Estimates from a network trained on simulations for materials that may not exist.

We ran ML-r2SCAN with HSE06 band edges on Al on Hf's site in TlHfF5 (Cmce) (in the growth that favours it most) (remark: further charges may be stable) and found that its formation energy with Fermi level in mid gap is 0.81 eV. When indium-site neodymium in ZnIn2GeN4 (I-42m, #121) is calculated with an ML model of the study of a defect (r2SCAN, against HSE06's band edges) (remark: further charges may be stable), the defect's formation energy in mid-gap, under the growth that favours it is 1.47 eV. We ran ML-r2SCAN with HSE06 band edges on an Y-on-Ca substitution (YCa) in Ca11Al14O32 (C2) (growth conditions giving the lowest defect formation energy) (remark: further charges may be stable) and found that its formation energy with Fermi level in mid gap is -1.37 eV. When a vacancy on the Tb sublattice (VTb) in TbInZrS5 (P21/c) (growth conditions giving the lowest defect formation energy) is calculated with ML-r2SCAN with HSE06 band edges (remark: further charges may be stable), the formation energy with Fermi level in mid gap is 1.85 eV. We ran ML-r2SCAN with HSE06 band edges on F on S's site in Ag2Ga2SeS3 (C2) (in the growth that favours it most) (remark: further charges may be stable) and found that its formation energy with Fermi level in mid gap is 1.11 eV. We ran an ML model of the study of a defect (r2SCAN, against HSE06's band edges) on a N-on-S substitution (NS) in Ag2S3 (Fdd2) (remark: further charges may be stable) and found that its defect's formation energy in mid-gap, under the growth that favours it is 2.76 eV. We ran ML-r2SCAN+rVV10 with HSE06 band edges on As on the P site (AsP) in Mg2Sn2As3P (C2) (growth conditions giving the lowest defect formation energy) (remark: further charges may be stable) and found that its formation energy with Fermi level in mid gap is -0.05 eV. When interstitial Au in GaAl3O6 (R3) is calculated with an ML model of the study of a defect (r2SCAN, against HSE06's band edges) (remark: further charges may be stable), the defect's formation energy in mid-gap, under the growth that favours it is 8.67 eV. When interstitial Ga in Sr3Ga2P4 (C2/c) (in the growth that favours it most) is calculated with ML-r2SCAN with HSE06 band edges (remark: further charges may be stable), the formation energy with Fermi level in mid gap is 2.17 eV. When Zr on O's site in KInCr2O8 (R-3) (in the growth that favours it most) is calculated with ML-r2SCAN with HSE06 band edges (remark: further charges may be stable), the formation energy with Fermi level in mid gap is 4.15 eV. When a vacancy on the Sn sublattice (VSn) in CaSn2F6 (P-1) (growth conditions giving the lowest defect formation energy) is calculated with ML-r2SCAN with HSE06 band edges (remark: further charges may be stable), the formation energy with Fermi level in mid gap is 0.87 eV. When a Sb-on-Bi substitution (SbBi) in bismuth oxytelluride (I4/mmm) is calculated with an ML model of the study of a defect (r2SCAN, against HSE06's band edges) (remark: further charges may be stable), the defect's formation energy in mid-gap, under the growth that favours it is 0.74 eV. When a Mn-on-Hf substitution (MnHf) in HfGe2O6 (C2/c) (growth conditions giving the lowest defect formation energy) is calculated with ML-r2SCAN with HSE06 band edges (remark: further charges may be stable), the formation energy with Fermi level in mid gap is 1.20 eV. When Cl on Te's site in Si2Te3Se (I-4) is calculated with an ML model of the study of a defect (r2SCAN, against HSE06's band edges) (remark: further charges may be stable), the defect's formation energy in mid-gap, under the growth that favours it is 1.21 eV. We ran ML-r2SCAN with HSE06 band edges on a Cl-on-O substitution (ClO) in ordered Mg0.5Zn0.5O (R-3m) (growth conditions giving the lowest defect formation energy) (remark: further charges may be stable) and found that its formation energy with Fermi level in mid gap is 1.96 eV. When a Se-on-S substitution (SeS) in MgAu2GeS4 (I-42m) (growth conditions giving the lowest defect formation energy) is calculated with ML-r2SCAN+rVV10 with HSE06 band edges (remark: further charges may be stable), the formation energy with Fermi level in mid gap is 0.01 eV. We ran an ML model of the study of a defect (r2SCAN+rVV10, against HSE06's band edges, with one trapped carrier's self-interaction removed) on a P interstitial defect (P_i) in Ba2Y2S5 (P21/m) (remark: further charges may be stable) and found that its defect's formation energy in mid-gap, under the growth that favours it is 1.97 eV. We ran an ML model of the study of a defect (r2SCAN, against HSE06's band edges, with one trapped carrier's self-interaction removed) on a vacancy on the Mg sublattice (VMg) in CdMg2S3 (Cc) (remark: further charges may be stable) and found that its defect's formation energy in mid-gap, under the growth that favours it is 2.18 eV. When Ge on Se's site in Ge7Se8 (Amm2) (in the growth that favours it most) is calculated with ML-r2SCAN with HSE06 band edges (remark: further charges may be stable), the formation energy with Fermi level in mid gap is 1.18 eV. We ran ML-r2SCAN with HSE06 band edges on a B-on-Ge substitution (BGe) in high-temperature barium germanate (growth conditions giving the lowest defect formation energy) (remark: further charges may be stable) and found that its formation energy with Fermi level in mid gap is 1.11 eV. We ran an ML model of the study of a defect (r2SCAN, against HSE06's band edges, with one trapped carrier's self-interaction removed) on a Cu-on-Si substitution (CuSi) in silica (Ibam) (remark: further charges may be stable) and found that its defect's formation energy in mid-gap, under the growth that favours it is 3.10 eV. We ran ML-r2SCAN+rVV10 with HSE06 band edges on La on the Sr site (LaSr) in SrLaSbTe (R3m) (growth conditions giving the lowest defect formation energy) (remark: further charges may be stable) and found that its formation energy with Fermi level in mid gap is -0.46 eV. When a Ba-on-O substitution (BaO) in copper(II) arsenate (P21/c) (growth conditions giving the lowest defect formation energy) is calculated with ML-r2SCAN with HSE06 band edges (remark: further charges may be stable), the formation energy with Fermi level in mid gap is 4.13 eV. When a Br-on-O substitution (BrO) in MgSO4·H2O (C2/c) (growth conditions giving the lowest defect formation energy) is calculated with ML-r2SCAN with HSE06 band edges (remark: further charges may be stable), the formation energy with Fermi level in mid gap is 2.89 eV.